Estimates for ideal, clean interfaces

I4/mcm Mo5Ge3(101) on I4/m Nb5Te4(110) / ML-estimated r2SCAN+rVV10 / work of separation (WoS) 1.9 J/m²